These calculated values have been blurred a little, so none is exact.

Within the approximate r2SCAN+rVV10 approximation, the work of separation for the NaF(001) (rock salt type)–V(110) interface (remark: this method failed a lab check: a work of adhesion's change between two substrates) takes the value 0.52 J/m².
For the migration barrier (along [0 0 1]) for interstitial Ca diffusion in HfO2 (hafnium oxide) (No. 29, polar orthorhombic, q=+2) (remark: r2SCAN's barrier changed by +0.47 eV from the smaller supercell to the larger, so it may not be converged in the cell's size), the approximate HSE06 hybrid DFT value is about 2.71 eV.
Here the electron barrier from the lower sheet into the upper for a WTeS/MoS2 van der Waals heterostructure is given by approximate r2SCAN+rVV10 with HSE06 band edges as about 0.06 eV.
The approximate HSE06 hybrid DFT data give the binding energy (positive if they attract) (between neutral defects) for C substituting for O adjacent to Mg substituting for Hf in HfZrO4 (HZO) (No. 7, ordered arrangement of the alloy atoms) (remark: the host may rearrange around Mg_Hf(0)) as 5.1 eV.
For the partition energy (inside AlN less inside GaN) of substitutional Si on the Al or Ga site at the AlN/GaN(0001) heterointerface (impurity sheet density 2.85×10¹⁴ cm⁻²), approximate HSE06 hybrid DFT yields 0.67 eV.
Approximate r2SCAN meta-GGA | interstitial Sn diffusion in GaP (gallium phosphide) (No. 216, zinc-blende, q=0) | migration barrier (in all three dimensions) | 0.90 eV
